SrCa2P2 (P-3m1, No. 164), lithium at the calcium position (LiCa), in the growth that favours it most by ML-r2SCAN+rVV10 with HSE06 band edges (remark: further charges may be stable) → defect formation energy at mid-gap 0.7 eV
CaLa2S4 (Pnma, No. 62), calcium antisite on the lanthanum site (CaLa), in the growth that favours it most by ML-r2SCAN with HSE06 band edges (remark: further charges may be stable) → defect formation energy at mid-gap 0.3 eV